compound & symmetry & case & method & remark & result \\
\hline
Ta2O5 (110) with a Pb (001) overlayer & - & - & ML-r2SCAN+rVV10 & this method failed a lab check & ideal work of separation 0.51 J/m² \\
LaPSZn & R-3m & - & ML-r2SCAN+rVV10 & without LO-TO splitting & highest Γ-point phonon frequency 320 cm-1 \\
Li/6H-SiC (0001) & - & - & ML-r²SCAN & - & interfacial energy per unit area (γ_int) 1.21 J/m² \\
Au8Ca6Mg2Pd & P2_1/m & - & ML-r²SCAN & - & B_0 61 GPa \\
As4Sb2Sr3 & C2/c & temperature: 300 & ML-r²SCAN & - & average LTC at 300 K excluding isotope scattering, from r2SCAN Boltzmann transport calculations 1.58 W m⁻¹ K⁻¹ \\
Fm-3m LiBr (100)/P-6m2 WC (10-11) interface & - & - & ML-r2SCAN+rVV10 & this method failed a lab check & ideal work of separation 1.02 J/m² \\
CaMg2Co9 & R-3m & (10-14) surface & ML-r²SCAN & - & E_vac − E_F 3.62 eV \\
Cl5Cs3Sn & I4/mcm & (301) face & ML-r2SCAN+U+rVV10 & - & E_surf 0.23 J/m² \\